Estimates for ideal, clean interfaces

## WB(112)/TbMg(100) junction
ML-r2SCAN+rVV10 results
interfacial work of separation: 3.5 J m⁻²